compound, space group, case, functional, remark, result
iron cobalt tin carbide (Fe2CoSnC), "P4/mmm, No. 123", -, "ML-r²SCAN, quasi-harmonic to first order", -, mean linear thermal expansion at 300 K by r2SCAN 12.3 10⁻⁶/K
LiPb3SiSe4Br3, "P63, No. 173", point defect N_Se, "an ML model of the study of a defect (r²SCAN, against HSE06's band edges, with one trapped carrier's self-interaction removed)", further charges may be stable, "defect's formation energy in mid-gap, under the growth that favours it 2.24 eV"
intermetallic V5Ru4Pt, "P4/mmm, No. 123", -, ML-r2SCAN, -, shear modulus 96 GPa
sodium beryllium telluride (Na2Be3Te4), "Pnma, No. 62", -, ML-r²SCAN+rVV10, -, electron effective mass 0.65 m_e
lanthanum scandium cesium selenide (La2ScCsSe5), "Cmc21, No. 36", -, ML-r²SCAN+rVV10, -, shear modulus 23.9 GPa
K7Y2Ge35TeC10, "P-1, No. 2", -, ML-r²SCAN+rVV10, -, shear modulus 33.5 GPa
amorphous ZrO2 covered by PdPt, -, -, ML-r2SCAN, a learned potential made the glass; this method failed a lab check, effective work function 5.01 eV
intermetallic Sr4Zn4Tc6Ag5, "C2, No. 5", -, ML-r2SCAN, -, plasma frequency 2.30 eV